Formula & Symmetry & System & Theory & Result \\
\hline
CuNiLiO₄ & No. 74 & 300 K & ML-r2SCAN+U & κ_L (isotopically pure) 26.2 W/m·K \\
ScMoO4Cl & P-1 & at 300 K & ML-r2SCAN meta-GGA & κ_L (isotopically pure) 2.11 W/m·K \\
AuPO₃ & No. 52 & - & ML-r2SCAN meta-GGA & average lattice thermal conductivity κ_L at 300 K without isotope scattering (Boltzmann transport equation, r2SCAN) 3.5 W/m·K \\
ZnCuO2 & P4/mmm & at 300 K & ML-r2SCAN meta-GGA & κ_L (isotopically pure) 13.5 W/m·K \\
BeZnP₂ & No. 29 & 300 K & ML-r2SCAN meta-GGA & κ_L (isotopically pure) 7.0 W/m·K \\
Na₄InK₃Bi₂Sb₁₄ & No. 6 & temperature: 300 & ML-r2SCAN+rVV10 & average lattice thermal conductivity κ_L at 300 K without isotope scattering (Boltzmann transport equation, r2SCAN) 0.46 W/m·K \\
Fe₂RhZrO₆ & No. 14 & 300 K & ML-r2SCAN meta-GGA & κ_L (isotopically pure) 4.4 W/m·K \\
CsTlZnSiSe₄ & No. 15 & - & ML-r2SCAN meta-GGA & average lattice thermal conductivity κ_L at 300 K without isotope scattering (Boltzmann transport equation, r2SCAN) 0.33 W/m·K \\
SrZnOSe & No. 186 & 300 K & ML-r2SCAN meta-GGA & κ_L (isotopically pure) 5.2 W/m·K \\
SrCoP₂O₇ & No. 14 & 300 K & ML-r2SCAN+U & κ_L (isotopically pure) 2.42 W/m·K \\
AgAlTeSe & Cc & at 300 K & ML-r2SCAN+rVV10 & κ_L (isotopically pure) 0.93 W/m·K \\
Mg₂SnP₂Te & No. 119 & temperature: 300 & ML-r2SCAN+rVV10 & average lattice thermal conductivity κ_L at 300 K without isotope scattering (Boltzmann transport equation, r2SCAN) 12.6 W/m·K \\
MgInSbS & R3m & at 300 K & ML-r2SCAN+rVV10 & κ_L (isotopically pure) 6.4 W/m·K \\
H₂PO₂N & No. 36 & 300 K & ML-r2SCAN meta-GGA & κ_L (isotopically pure) 8.0 W/m·K \\
Bi3PSe3 & P21/m & at 300 K & ML-r2SCAN+rVV10 & κ_L (isotopically pure) 1.17 W/m·K \\
Ba3In2Te6 & C2/c & - & ML-r2SCAN+rVV10 & average lattice thermal conductivity κ_L at 300 K without isotope scattering (Boltzmann transport equation, r2SCAN) 0.50 W/m·K \\